# Neural-network predictions for possibly hypothetical materials (not simulated directly)

When Sr2Ga6O11 (space group Pnnm, orthorhombic) is calculated with ML-r2SCAN0 (remark: without LO-TO splitting), the highest zone-center phonon frequency is 853 cm-1.

When MnBeCo5O13 (space group R-3, rhombohedral) is calculated with ML-r2SCAN+U (remark: without LO-TO splitting), the highest zone-center phonon frequency is 745 cm-1.

When Ba2LuMg10Ga5 (space group Fmm2, orthorhombic) is calculated with ML-r²SCAN (remark: without LO-TO splitting), the highest zone-center phonon frequency is 280 cm-1.

When Sc7Mn7Si10P3Rh8 (space group P4mm, tetragonal) is calculated with ML-r²SCAN (remark: without LO-TO splitting), the highest zone-center phonon frequency is 462 cm-1.

When CaPbFeAlO5 (space group P212121) is calculated with ML-r2SCAN+U (remark: without LO-TO splitting), the highest zone-center phonon frequency is 803 cm-1.

We ran ML-r²SCAN on Ag2Mn2SnSe6 (space group C2/m, monoclinic) (remark: without LO-TO splitting) and found that its highest zone-center phonon frequency is 224 cm-1.

We ran ML-r²SCAN on ordered Zn0.5Mg0.5S (space group Pmn2_1, orthorhombic) (remark: without LO-TO splitting) and found that its highest zone-center phonon frequency is 368 cm-1.

When Ti4Sn2O (space group Fd-3m, cubic) is calculated with ML-r²SCAN (remark: without LO-TO splitting), the highest zone-center phonon frequency is 417 cm-1.

We ran ML-r²SCAN on Pr2SmGa3O9 (space group P-3m1, trigonal) (remark: without LO-TO splitting) and found that its highest zone-center phonon frequency is 745 cm-1.

When EuGaO3 (space group P-1) is calculated with ML-PBEsol+U (remark: without LO-TO splitting), the highest zone-center phonon frequency is 715 cm-1.

When LaSc3O6 (space group Pc, monoclinic) is calculated with ML-r²SCAN (remark: without LO-TO splitting), the highest zone-center phonon frequency is 674 cm-1.

When Mg2SiSe4 (space group I-42m, tetragonal) is calculated with ML-r²SCAN (remark: without LO-TO splitting), the highest zone-center phonon frequency is 412 cm-1.

When Ti5Ir3 (space group P6_3/mcm, hexagonal) is calculated with ML-r²SCAN (remark: without LO-TO splitting), the highest zone-center phonon frequency is 359 cm-1.

We ran ML-r2SCANh on strontium sulfate (space group I4_1/a, tetragonal) (remark: without LO-TO splitting) and found that its highest zone-center phonon frequency is 1150 cm-1.

When Ba4As2Te (space group I4/mmm, tetragonal) is calculated with ML-r2SCAN+rVV10 (remark: without LO-TO splitting), the highest zone-center phonon frequency is 158 cm-1.

When Ta14S29 (space group P1) is calculated with ML-r2SCAN+rVV10 (remark: without LO-TO splitting), the highest zone-center phonon frequency is 434 cm-1.

When LaCr3Fe3O15 (space group Cccm, orthorhombic) is calculated with ML-r2SCAN+U (remark: without LO-TO splitting), the highest zone-center phonon frequency is 988 cm-1.

We ran ML-r²SCAN on ordered Mg0.5Cd0.5GeP2 (space group I-4, tetragonal) (remark: without LO-TO splitting) and found that its highest zone-center phonon frequency is 395 cm-1.

When Ba4PbO6 (space group R-3c, rhombohedral) is calculated with ML-r²SCAN (remark: without LO-TO splitting), the highest zone-center phonon frequency is 482 cm-1.

We ran ML-r2SCAN+U on CaMg30VO32 (space group P4/mmm, tetragonal) (remark: without LO-TO splitting) and found that its highest zone-center phonon frequency is 654 cm-1.

We ran ML-r²SCAN on YAu2Si2 (space group I4/mmm, tetragonal) (remark: without LO-TO splitting) and found that its highest zone-center phonon frequency is 476 cm-1.

When SrCu (space group Cmcm, orthorhombic) is calculated with ML-r²SCAN (remark: without LO-TO splitting), the highest zone-center phonon frequency is 157 cm-1.

When Fe2B8O15 (space group P2_1, monoclinic) is calculated with ML-r²SCAN (remark: without LO-TO splitting), the highest zone-center phonon frequency is 1482 cm-1.

We ran ML-r2SCAN+rVV10 on Zr5P2S4 (space group R-3m) (remark: without LO-TO splitting) and found that its highest zone-center phonon frequency is 396 cm-1.